According to ML-r²SCAN, Re2Ge5N2 (space group C2/m) has a ρ × λ (worst axis) of 162 ×10⁻¹⁶ Ω m².
According to ML-HSE, Sn2Zn2Ca3As3P5 (space group P4mm) has a high-frequency polarizability α∞ of 53.0 Å³ per formula unit.